bilayer LuOCl
functional: ML-r2SCAN+rVV10
remark: this method failed a lab check
work of separation: 0.295 J/m²